Ag4CdGe2S7 (space group Cc) by ML-r2SCAN => maximum squared thickness-shear coupling factor 6.4 %
SbN2H (space group P3m1) by ML-r²SCAN shifted to the HSE06 gap => real part of the refractive index for E ∥ c at 589 nm 2.43
Au3Sc2Sb (space group Cmcm) by ML-r2SCAN => root mean square (RMS) electron velocity on the Fermi surface 4.30 ×10⁵ m/s
Ag₃AuSeO (space group I2₁3, cubic) by ML-r2SCAN => rate of change of the band gap with pressure 16 meV/GPa